Properties predicted by machine learning.

CaAgI3 (R-3), (10-14) surface, from the bulk band edges / ML-HSE06 hybrid DFT / ionization potential: 6.87 eV
Mg3TlCd3InP14 (I-42d), (101) surface, from the bulk band edges / ML-r2SCAN meta-GGA / ionization potential: 5.07 eV
(221) Rb2PtH6 surface (No. 225), from the bulk band edges / ML-HSE06 hybrid DFT / ionization potential: 6.20 eV
BeSiP2 (I-42d), (110) surface, from the bulk band edges / ML-r2SCAN meta-GGA / ionization potential: 5.76 eV
(21-1) Ba2Ni2ClF7 surface (No. 11), from the bulk band edges / ML-HSE06 hybrid DFT / ionization potential: 7.87 eV
BaMo2O7 (Pa-3), (110) surface, from the bulk band edges / ML-HSE06 hybrid DFT / ionization potential: 9.19 eV
(40-41) Sn3GeW4O16 surface (No. 146), from the bulk band edges / ML-HSE06 hybrid DFT / ionization potential: 7.21 eV
(100) Ca2AlGeP surface (No. 11), from the bulk band edges / ML-r2SCAN+rVV10 / ionization potential: 3.06 eV
(110) PtGaNbO6 surface (No. 102), from the bulk band edges / ML-r2SCAN meta-GGA / ionization potential: 7.34 eV
(113) SrSn3Te4 surface (No. 123), from the bulk band edges / ML-HSE06 hybrid DFT / ionization potential: 3.91 eV
Na3PO4 (I-43m), (310) surface, from the bulk band edges / ML-r2SCAN meta-GGA / ionization potential: 5.04 eV
(11-20) La10Si6Sb9P9 surface (No. 149), from the bulk band edges / ML-r2SCAN meta-GGA / ionization potential: 4.07 eV
(110) K4FeTe3 surface (No. 15), from the bulk band edges / ML-HSE06 hybrid DFT / ionization potential: 3.80 eV
(010) cotunnite-type ThO2 surface, from the bulk band edges / ML-r2SCAN meta-GGA / ionization potential: 5.91 eV
(0001) MgCdTe2 surface (No. 156), from the bulk band edges / ML-HSE06 hybrid DFT / ionization potential: 5.99 eV
(101) Hf4Zr6S5N10 surface (No. 2), from the bulk band edges / ML-r2SCAN meta-GGA / ionization potential: 5.44 eV